Output of a DFT surrogate for possibly hypothetical materials (not calculations)

[ML-r²SCAN] Ga2Mn2Tl3Te7 (I4/mmm): formation energy = -0.5 eV per atom
[ML-r²SCAN] Sn4Se4 (R-3): bulk modulus = 17 GPa
[ML-r²SCAN] Ta2NbRh3 (P4/mmm): plasma frequency = 6.9 eV
[ML-HSE06] CsTlN2O6 (C2/c): formation energy = -0.7 eV per atom
[ML-r2SCAN+D3] a-Se–S (72 at.% Se and 28 at.% S) (remark: a learned potential made the glass): estimated gap without tail states = 1.8 eV
[ML-HSE06 + spin-orbit coupling] In0.6875Ga0.3125As0.5Sb0.5/GaSb on In0.875Al0.125As(001) (remark: this method failed a lab check): hole barrier from the first layer into the second = -0.2 eV
[ML-r²SCAN] ScIr6Ca6 (P6/mmm), Sc and Ca on each other's sites, charge: 0: energy to exchange two nearby atoms = 0.4 eV
[ML-r²SCAN] vanadium (Im-3m), dilute limit of Ca doping: heat of solution from its element = 3.4 eV